Machine-learning estimates, not calculations

At the estimated r2SCAN+rVV10 level, tetragonal CuInSe2(103)/rhombohedral RbDyO2(0001) shows a work of separation of 0.39 J/m².

According to estimated r2SCAN+rVV10, rock-salt CdO(100)/orthorhombic KO(110) has a work of separation of 0.66 J/m².

According to estimated r2SCAN+rVV10, B2 PrMg(100)/cubic ZrRu(100) has a work of separation of 3.59 J/m².

According to estimated r2SCAN+rVV10, P63/mmc Ti(0001) on R-3 ZnTiO3(10-14) (remark: this method failed a lab check: work of separation) has a work of separation of 3.47 J/m².

According to estimated r2SCAN+rVV10, tetragonal BiOI(001)/orthorhombic SrHfO3(010) has a work of separation of 0.49 J/m².

At the estimated r2SCAN+rVV10 level, cubic Rb3AuO(110)/cubic InSb(110) shows a work of separation of 0.4 J/m².

According to estimated r2SCAN+rVV10, P213 RuSi(100) on Fm-3m LuN(100) has a work of separation of 2.58 J/m².

At the estimated r2SCAN+rVV10 level, tetragonal Mn2Au(103)/monoclinic In2Ge2O7(010) (remark: this method failed a lab check: work of separation) shows a work of separation of 1.87 J/m².

At the estimated r2SCAN+rVV10 level, orthorhombic Au2O3(010)/orthorhombic AlInN2(100) [wurtzite (11-20)] shows a work of separation of 2.97 J/m².

At the estimated r2SCAN+rVV10 level, rock-salt ThSe(100)/hexagonal WC(10-10) shows a work of separation of 3.7 J/m².

At the estimated r2SCAN+rVV10 level, hexagonal Zn(0001)/cubic HfRu(100) shows a work of separation of 3.66 J/m².

According to estimated r2SCAN+rVV10, hexagonal WC(11-20)/tetragonal ZrO2(100) (remark: this method failed a lab check: work of separation) has a work of separation of 2.44 J/m².

At the estimated r2SCAN+rVV10 level, fcc Pt(111)/tetragonal GeO2(110) (remark: this method failed a lab check: work of separation) shows a work of separation of 1.04 J/m².

According to estimated r2SCAN+rVV10, tetragonal TiAl(101)/cubic Rb2Se(110) (remark: this method failed a lab check: work of separation) has a work of separation of 0.81 J/m².

At the estimated r2SCAN+rVV10 level, cubic RhSi(110)/cubic AlP(110) (remark: this method failed a lab check: work of separation) shows a work of separation of 1.52 J/m².

According to estimated r2SCAN+rVV10, Pm-3m ScPt3(100) on P63mc ZnS(10-10) (remark: this method failed a lab check: work of separation) has a work of separation of 1.64 J/m².